These calculated values have been blurred a little, so none is exact.

The table lists the approximate HSE06+SOC conduction band offset (Al$_{0.375}$Ga$_{0.625}$As$_{0.9375}$P$_{0.0625}$ relative to In$_{0.4375}$Ga$_{0.5625}$P) for the InGaP (43.75% In)/Al$_{0.375}$Ga$_{0.625}$As$_{0.9375}$P$_{0.0625}$ heterojunction, coherently strained to (001)-oriented GaAs as -0.05 eV.
In this work, the complex binding energy for Ca$_{La}$′ + N$_{O}^{••••}$ -> (Ca$_{La}$-N$_{O}$)$^{•••}$ (positive if bound) for N at the O position neighboring Ca at the La position in rhombohedral LAO at the approximate PBE0 level is 2.17 eV.
For a system consisting of Ca at the Al position neighboring Ca at the Al position in aluminum nitride, the approximate HSE06 hybrid DFT (0/1-) defect level above the top of the valence band is 0.96 eV.
Result for O at the N position neighboring Mg at the Si position in β-silicon nitride, approximate r2SCAN meta-GGA level, lowest total energy found for defects 3.91 Å apart minus that of the nearest pair in the -1 charge state: 1.6 eV.
Result for B substituting for Ga at the InAs/GaSb(001) heterointerface (0.66×10¹⁴ per cm²), approximate r2SCAN meta-GGA level, shift in band alignment of InAs with respect to GaSb: about -0.01 eV.
The approximate HSE06 hybrid DFT value of the metastable (3-/4-) defect level above the top of the valence band for Ge on Al's site next to Hf on Al's site in alpha-Al2O3 (R-3c) (remark: some electrons of Ge_Al–Hf_Al(-4) may be the host's own; Ge_Al–Hf_Al(-4) may not be converged; the host may rearrange around Ge_Al–Hf_Al(-4)) is about 7.3 eV.
At the approximate r2SCAN meta-GGA level, the barrier to long-range migration in three dimensions for Au$_{i}$ migration in zinc telluride (1- charge state) is 1.0 eV.
The approximate r2SCAN+rVV10 with HSE06 band edges value of the valence band offset (SnSe relative to Te) for SnSe(100) [Pnma]/Te(10-10) is 0.22 eV.
